Estimates, from a fitted model

For each compound: ML-estimated band gap E_g [electron volts]; ML-estimated average atomic volume [Å³]
NaCd2AlSe4: 2.50, 27
CsEr3Se5 [P21/c]: 1.95, 30
CoSbO2I [I4/mmm]: 2.41, 20
Eu3Fe2Si3Ag6Se14: 1.88, 24
Mo0.2W0.8S2: 2.08, 17.7
Al0.64In0.13Ga0.23P: 2.38, 21
Eu2Sn2S3F26: 3.78, 15.4
Dy3GaS5.4Se0.6: 2.61, 22